# Learned estimates of DFT results (not first-principles results)

With ML-r2SCAN with HSE06 band edges, we obtain for the oxygen self-interstitial (O_i) in Cs2SiB4O9 (C2) (growth conditions giving the lowest defect formation energy) (remark: further charges may be stable) an E_form (E_F at midgap) of 1.67 eV.